A fitted model's guesses for possibly hypothetical materials.

Task: estimate the ML-HSE06 + SOC result for the GaAs1−xSbx (x = 0.625)–AlSb heterointerface, strained to AlSb (001) (remark: this method failed a lab check).
Answer: valence band lineup (first layer measured from the second layer) 0.45 eV

Q: What does ML-r2SCAN+rVV10 with HSE06 band edges give for interstitial Se in MgZn2Se3 [Cc] (in the growth that favours it most) (remark: further charges may be stable)?
A: The midgap formation energy is 2.04 eV.

Task: estimate the ML-r2SCAN+rVV10 result for amorphous La51Zr33Si16 oxide (remark: a learned potential made the glass).
Answer: formation energy -3.64 eV per atom

Q: What does ML-r2SCAN+rVV10 with HSE06 band edges give for the Ce(001)–brookite-structured TiO2(001) interface?
A: The n-SBH is 0.21 eV.